Machine-learning estimates for materials that may not exist.

formula; symmetry; system; theory; remark; result
Mg3P2; Ia-3; Ge on P's site, in the growth that favours it most; ML-r2SCAN with HSE06 band edges; further charges may be stable; formation energy (EF = Eg/2) 1.2 eV
beta-ZrBaF₆; -; Baᵢ defect, Δμ at the growth limit of lowest defect ΔHf; ML-r2SCAN with HSE06 band edges; further charges may be stable; formation energy (EF = Eg/2) 0.2 eV
RuP₄; P-1; Si(P) defect, Δμ at the growth limit of lowest defect ΔHf; ML-r2SCAN with HSE06 band edges; further charges may be stable; formation energy (EF = Eg/2) 0.6 eV
Mg₅SeS₄; R3m; P(Se) defect; an ML model of the study of a defect (r2SCAN+rVV10, against HSE06's band edges, with one trapped carrier's self-interaction removed); further charges may be stable; energy of formation of the defect with the Fermi energy at the gap centre, in the growth limit that favours it 1.0 eV